ML estimates for real and hypothetical materials (not first-principles results)

[ML-DFT-r2SCAN] orthorhombic As₂RbScSe₆ [Fdd2, No. 43]: non-SOC r2SCAN band gap = 1.80 eV
[ML-DFT-r2SCAN] Tl3BiB4Pb4O20 [Ibam]: valence band DOS mass = 5.6 m₀
[ML-DFT-r2SCAN] BaTeSe2 [P63/mmc]: width of the hyperbolic frequency range = 0.867 eV
[ML-r2SCAN+rVV10] BaPbV2O7 [Pc]: m*h,∥c = 4.7 m₀
[ML-DFT-r2SCAN] monoclinic BaNi₂₄P₁₄Pd₂Sr₇ [C2/m, No. 12]: ratio of absorption cross-section to particle volume for a small sphere suspended in water at wavelengths of 400 to 700 nm = 23.1 μm²/μm³
[ML-DFT-r2SCAN] Sc6ZnAg5 [Cmmm]: Fermi-surface rms average of vF = 4.57 ×10⁵ m/s
[ML-DFT-r2SCAN] orthorhombic Mg₂Ni [Fddd, No. 70]: Fermi-level spin polarization = 0 %
[ML-r2SCAN+U] rhombohedral Hf₃Mo₄O₁₆Zr [R3m, No. 160]: logarithmic derivative of the magnetic moment with respect to volume = 0.30